Approximate values: calculated results with some random noise added.

Result for S on O's site next to Ti on Hf's site in monoclinic HfO2 (P21/c), approximate PBE0 level, (4+/2+) CTL above the VBM: about 2.40 eV.
Approximate r2SCAN | Pt hopping between interstitial positions in SiO2 (silicon dioxide) (P3_221, No. 154, α-quartz, q = 0) | three-dimensional diffusion barrier (upper limit) | about 1.41 eV
For the F_O–W_In pair in InGaZnO4 (IGZO) (P2/m, No. 10, chemically ordered alloy), the binding energy of the complex (positive = bound) for neutral defects at the approximate HSE06 level of theory is about -0.7 eV.
The value we adopt for the approximate HSE06 valence-band edge of Si0.5Ge0.5 above that of Si of the interface of Si0.5Ge0.5 on Si(110) (remark: the alloy is an ordered stand-in) is about 0.11 eV.
Turning to tin substituted for germanium or silicon at the interface of Si0.75Ge0.25 grown on Si(110) (sheet concentration of 0.6×10¹⁴ atoms/cm²) (remark: the alloy is an ordered stand-in), the approximate r2SCAN interface segregation energy E_seg with respect to bulk Si amounts to about 0.0 eV.
According to approximate r2SCAN, the segregation energy E_seg from the GaAs interior for substitutional Sb on the As site at the Al0.5Ga0.5As/GaAs(001) interface (sheet concentration of 1.56×10¹⁴ atoms/cm²) equals about -0.1 eV.
Next is As_Si at the a-Ti0.62(Si,Ge)0.38/Si0.5Ge0.5 contact (sample 4, plane 2, site 3, neighbors: 2 Ti, 1 Ge, 3 Si), where approximate HSE06 + SOC puts the shift in the Schottky barrier for electrons at -0.20 eV.
With approximate r2SCAN+rVV10 with HSE06 band edges, the valence-band edge of YF3 above that of ScNiBi for Pnma YF3(010) on F-43m ScNiBi(110) is -7.34 eV.
Within approximate HSE06, the metastable acceptor ionization energy (0/−) for the Y_Zr–H_i pair in ordered Hf0.5Zr0.5O2 (Pc, No. 7, chemically ordered alloy) comes to 5.8 eV.
In the approximate r2SCAN description of the Ti_Hf–Y_Zr pair in ordered Hf0.5Zr0.5O2 (Pc, No. 7, chemically ordered alloy) (remark: the host may rearrange around Ti_Hf–Y_Zr(+1)), the (+/0) CTL above the VBM is 0.09 eV.
As for the Ga_Zn–Vac_In pair in InGaZnO4 (IGZO) (P2/m, No. 10, chemically ordered alloy) (remark: Ga_Zn–v_In can rearrange into a lower defect), the (−/2−) CTL above the VBM with approximate r2SCAN comes out at 0.57 eV.
We report the approximate r2SCAN per-defect segregation energy for a Σ = 13 (510) molybdenum grain boundary with S inserted into interstice 1 as about -3.31 eV.
Evaluating the valence-band edge of BiBrTe above that of MgAl2S4 for the 2D heterostructure MgAl2S4/BiBrTe (remark: this method failed a lab check: barrier for holes) with approximate r2SCAN+rVV10 with HSE06 band edges gives about 0.06 eV.
Question: For Fm-3m Mg2Ge(111) on Cm InGa3N4(010) [wurtzite (11-20)], what is the conduction-band edge of Mg2Ge above that of InGa3N4 in approximate r2SCAN+rVV10 with HSE06 band edges? Answer: about 0.3 eV.
Method: approximate r2SCAN+rVV10 with HSE06 band edges; property: valence-band edge of Bi2Se3 above that of BiOBr; structure: the 2D heterostructure BiOBr/Bi2Se3 (remark: this method failed a lab check: barrier for holes); value: 1.72 eV.
Question: For the N_O–Si_Ge pair in tetragonal germania, what is the binding energy of the complex (positive = bound) for N_O (q = 0) + Si_Ge (q = 0) → (N_O–Si_Ge) (q = 0) in approximate r2SCAN? Answer: about 0.7 eV.
The table lists the approximate r2SCAN three-dimensional diffusion barrier (upper limit) for Hf hopping between interstitial positions in LiTaO3 (lithium tantalate) (R3c, No. 161, rhombohedral, q = +4) as 4.80 eV.
